Machine-learning estimates, not calculations

Compound; Space group; Case; Method; Remark; Result
silicon; -; one Cr atom in an interstitial position immediately neighbouring one Bi atom in place of a host Si atom; surrogate HSE06; -; defect-pair binding energy for Bi_Si(0) + Cr_i(+1) → Bi_Si–Cr_i(+1) 0.26 eV
wurtzite GaN; -; nearest-neighbour pair of In at a site normally held by Ga and a single N vacancy; ML-HSE06; -; neutral-state association energy 0.75 eV
monoclinic HfO2; P21/c; Ba on Hf's site next to interstitial vanadium (V, which isn't a vacancy); estimated HSE06; shallow levels aren't counted; (2-/3-) CTL above the VBM 5.33 eV
zinc-blende ZnSe; -; nearest-neighbor pair of substitutional Cl on the Se sublattice and substitutional Be on the Zn sublattice; ML-predicted HSE06; -; binding energy (positive if they attract) (Fermi level at mid-gap) 0.1 eV
hexagonal La2O3; -; nearest-neighbor pair of a Cl atom at an interstitial site and a N_O substitution; estimated HSE06; shallow levels aren't counted; +3/+2 thermodynamic level (from VBM) 1.7 eV
2H-MoS2; -; complex of substitutional Mo on the S site and Be on the Mo sublattice at nearest-neighbour separation; surrogate HSE06; -; binding energy (positive if they attract) (between neutral defects) 2.34 eV
α-Al2O3; -; Cr interstitial in the +2 charge state; ML-estimated r2SCAN; -; diffusion barrier 3.82 eV
InGaZnO4; P2/m; complex of fluorine on the oxygen site and tungsten at an indium site, an ordered alloy; surrogate HSE06; -; binding energy (positive if they attract) (F_O(+1) + W_In(+1) → F_O–W_In(+2)) -0.35 eV
β-SiC; -; interstitial Cr atom paired with Zr at a site normally held by C at nearest-neighbour distance; ML-estimated HSE06; -; energy released by the reaction Zr_C(+1) + Cr_i(+2) → Zr_C–Cr_i(+3) 0.46 eV
diamond-cubic Ge; Fd-3m; Bi on the Ge sublattice adjacent to the Te-on-Ge substitution; estimated HSE06; -; energy gain upon Bi_Ge(+1) + Te_Ge(+2) + 2 e⁻ → Bi_Ge–Te_Ge(+1) 0.33 eV
wurtzite ZnO; P63mc; nearest-neighbour pair of Hf on the Zn sublattice and substitutional F on the O site; ML-predicted HSE06; shallow levels aren't counted; position of the +3/+1 level above the VBM 2.32 eV
rutile TiO2; -; Sn substituting for Ti paired with a Sn_Ti substitution; ML-HSE06; -; energy lowering upon pairing, Sn_Ti(0) + Sn_Ti(0) → Sn_Ti–Sn_Ti(0) -0.14 eV
zinc-blende GaAs; -; Hf on Ga's site next to W on Ga's site; estimated HSE06; -; fixed-charge binding energy for Hf_Ga(+1) + W_Ga(-1) → Hf_Ga–W_Ga(0) 0.46 eV
β-Ga2O3; -; nearest-neighbour pair of the S-on-O substitution and interstitial C; surrogate HSE06; shallow levels aren't counted; transition level for +2/+1 relative to the VBM 2.45 eV
β-Si3N4; -; substitutional N on the Si sublattice paired with a Zn atom occupying a Si site; estimated HSE06; -; charge-neutral pair binding energy 2.43 eV
HfZrO4; Pc; Hf atom occupying a Zr site paired with a N interstitial, an ordered alloy; ML-estimated HSE06; shallow levels aren't counted; ε(+2/+1) referenced to the valence band edge 1.92 eV
zinc-blende BAs; -; Ag in place of one B atom next to Mn in place of one B atom; ML-HSE06; -; binding energy for Ag_B(+1) + Mn_B(0) → Ag_B–Mn_B(+1) 0.31 eV
2H-AlN; -; Ca on Al's site next to In on Al's site; estimated HSE06; shallow levels aren't counted; ε(+1/0) above the valence band maximum 0.49 eV
bulk 2H-WSe2; -; interstitially diffusing Au in the +1 charge state; estimated HSE06; -; energy barrier for diffusion (excluding formation) 0.77 eV
cuprite Cu2O; -; interstitial Ga in charge state +3; surrogate r2SCAN; -; diffusion barrier 0.58 eV
monoclinic ZrO2; -; nearest-neighbor pair of Se replacing an O atom and substitutional Lu on the Zr sublattice; ML-predicted HSE06; -; complex binding energy with E_F at the conduction band's bottom 0.12 eV
diamond; -; arsenic replacing a carbon atom next to a Mn_i interstitial; ML-predicted HSE06; -; binding energy (positive if they attract) (As_C(+1) + Mn_i(0) → As_C–Mn_i(+1)) 0.9 eV
zinc-blende GaSb; -; 1NN complex of K at an interstitial site with the Ga-on-Sb substitution; estimated HSE06; -; equilibrium binding energy at mid-gap 0.67 eV
HfSiO4; I41/amd; vacancy-mediated Te diffusion, zircon-type, on O's site, paired with a vacancy of O, charge 0; ML-predicted r2SCAN; -; migration barrier 4.31 eV